ML-DFT (r2SCAN) predicts that Zn7AuCa2 (space group No. 115) has a min. plasma freq. of 5.2 eV. ML-DFT (r2SCAN) gives Pd4Ni6Al5Ti6Y4 (space group No. 136) an optical absorption per unit volume of a small spherical particle in water between 400 and 700 nm of 14 μm²/μm³.